However they are worded, all statements below give machine-learned estimates of the named method's results, not calculations or measurements. Some random noise has been added.

The estimated HSE06 value of the pair binding energy (energy of the isolated neutral defects minus that of the neutral pair) for substitutional C on the O site in the first coordination shell of a single Mg atom replacing La in rhombohedral LaAlO3 is 0.3 eV.
With exchange and correlation described by estimated HSE06, the binding energy (separated minus paired, all defects neutral) for the Cu_i defect immediately neighbouring C occupying one O site in HfSiO4 is 4.54 eV.
System: a single Bi atom replacing Se adjacent to Nb occupying one W site in bulk 2H-WSe2; functional: estimated HSE06; pair binding energy (neutral charge states, negative if unbound): 0.3 eV.
System: As substituting for Ti with an interstitial S atom as its nearest neighbour in anatase TiO2; functional: estimated HSE06; neutral-pair binding energy: about 2.7 eV.
For a system consisting of one Ti atom in an interstitial position with Pt occupying one Si site as its nearest neighbour in 4H-SiC (remark: all defects neutral), the estimated HSE06 binding energy is about 4.4 eV.
Evaluating the neutral-state binding energy for the first-neighbour pair formed by substitutional Sn on the Cu site and Ni substituting for Cu in Cu2O (Pn-3m) with estimated HSE06 gives 1.3 eV.
For a system consisting of the nearest-neighbour pair of substitutional Se on the N site and one B atom in an interstitial position in wurtzite GaN, the estimated HSE06 pair binding energy (energy of the isolated neutral defects minus that of the neutral pair) is 0.2 eV.
In estimated HSE06, the binding energy (drop in energy from two distant neutral defects to one neutral pair) associated with monolayer WSe2 containing a single Pd adatom and substitutional Al on the W site as nearest neighbours is 2.0 eV.
The estimated HSE06 functional places the defect-pair binding energy for Sb at a site normally held by B immediately neighbouring O at a site normally held by As in BAs (remark: all defects neutral) at 2.8 eV.
Within the estimated HSE06 approximation, the neutral binding energy (referenced to the two isolated neutral defects, positive if pairing is favoured) for fluorite CaF2 containing an interstitial Nb atom and one N atom in an interstitial position as nearest neighbours takes the value about 8.9 eV.
Entry for the 1NN complex of the Ni interstitial with an interstitial Cr atom in Ga2O3: estimated HSE06 pair binding strength (energy by which the neutral pair lies below its separate neutral constituents) = 1.3 eV.
For the first-neighbour pair formed by Ta occupying one Ga site and the Mn_i defect in β-Ga2O3, we find the estimated HSE06 binding energy (cost of moving the two defects far apart, all species neutral) to be about -0.1 eV.
For reference, the estimated HSE06 binding energy (drop in energy from two distant neutral defects to one neutral pair) for a pair of adjacent defects in bulk 2H-WS2 comprising Ta occupying one W site and As at a site normally held by S is about 0.0 eV.
